Approximate values: calculated results with some random noise added.

For a complex of a Sc-for-Ga substitution and a Sc-for-Ga substitution in alpha-GaN, we find the approximate HSE06 Eb (positive = bound) for neutral defects to be about 0.18 eV.
For P41212 TeO2(110) on R-3m YOF(0001), the approximate r²SCAN+rVV10 with HSE06 band edges VBO (TeO₂ − YOF) is 0.24 eV.
The approximate r²SCAN+rVV10 with HSE06 band edges prediction for the CBO (HfS₂ − In₂Se₃-up) of HfS2 on In2Se3-up is about 0.4 eV.
When a complex of an As substitutional and an interstitial Cl atom in diamond cubic Si is treated with approximate HSE06, the Eb (positive = bound) for neutral defects is 0.80 eV.
The approximate r²SCAN+rVV10 with HSE06 band edges value of the VBO (GaP − BeS) for a GaP(110) [F4̄3m]/BeS(110) [F4̄3m] heterostructure is 1.64 eV.
The approximate HSE06 data give the segregation energy relative to bulk silicon for the oxygen interstitial defect at the interface formed by Si₀.₇₅Ge₀.₂₅ on the (001) face of silicon (1.69×10¹⁴ atoms/cm²) (remark: the alloy is an ordered stand-in; a nearly equal site gives another shift) as -0.06 eV.
The table lists the approximate r2SCAN GB segregation free energy for tin in platinum at 700 K as about 0.0 eV.
Using approximate HSE06, we find that the Eb (positive = bound) for neutral defects for a complex of a Sc-for-Si substitution and an interstitial F atom in 4H-SiC (P6₃mc, no. 186) is about 3.10 eV.
